ML-r2SCAN predicts that Y3ZrAl8 (space group P3m1) has an interband ε2 (2 eV) of 27.0.
ML-r2SCAN gives Y3LuSi8 (space group P4/mnc) an interband ε2 (2 eV) of 22.1.
ML-r2SCAN gives Pd2Cu2Bi (space group P4/mbm) an interband ε2 (2 eV) of 20.9.
ML-r2SCAN gives CaPtAgSi2 (space group I-4m2) an interband ε2 (2 eV) of 8.9.
ML-r2SCAN predicts that Ca19LaZn3Ag2Rh4Au15 (space group Amm2) has an interband ε2 (2 eV) of 12.8.
ML-r2SCAN+rVV10 gives CaSrPd (space group Cmmm) an interband ε2 (2 eV) of 7.8.
ML-r2SCAN gives La2AuSn3 (space group Fmmm) an interband ε2 (2 eV) of 18.9.
ML-r2SCAN predicts that Mg4Ga3Zn (space group R-3m) has an interband ε2 (2 eV) of 8.8.
ML-r2SCAN predicts that HfZr5Zn2Pd7 (space group I4/mmm) has an interband ε2 (2 eV) of 11.8.
ML-r2SCAN predicts that Ag2GeAl (space group P4/mmm) has an interband ε2 (2 eV) of 20.3.
ML-r2SCAN gives YZnIn6 (space group P4/mmm) an interband ε2 (2 eV) of 23.6.
ML-r2SCAN predicts that Nb3As2S2 (space group P63/mmc) has an interband ε2 (2 eV) of 16.4.
ML-r2SCAN predicts that TiTaNiAu (space group P4mm) has an interband ε2 (2 eV) of 28.5.
ML-r2SCAN gives YPd2Au10 (space group Fmmm) an interband ε2 (2 eV) of 15.4.
ML-r2SCAN predicts that LaCr2Si2BiB (space group P2/m) has an interband ε2 (2 eV) of 20.4.
ML-r2SCAN predicts that Ba2La10MgGa6 (space group R-3c) has an interband ε2 (2 eV) of 22.7.
ML-r2SCAN predicts that LaPt5Si3 (space group Cmcm) has an interband ε2 (2 eV) of 17.2.
ML-r2SCAN+rVV10 predicts that Sm5Bi3 (space group Cmmm) has an interband ε2 (2 eV) of 12.3.
ML-r2SCAN+rVV10 predicts that Sm6Ir2TeSe3 (space group C2/m) has an interband ε2 (2 eV) of 4.56.
ML-r2SCAN predicts that MoMnSn6 (space group P4/mmm) has an interband ε2 (2 eV) of 32.2.
ML-r2SCAN predicts that NdMgSn (space group I4/mmm) has an interband ε2 (2 eV) of 14.7.
ML-r2SCAN predicts that Mg3Fe6Ag4Pd2Rh (space group P4/mmm) has an interband ε2 (2 eV) of 14.5.
ML-r2SCAN predicts that Mg24Ti6V2Pt (space group Pmmn) has an interband ε2 (2 eV) of 21.8.
ML-r2SCAN gives Sr2AuAl3 (space group Cm) an interband ε2 (2 eV) of 19.3.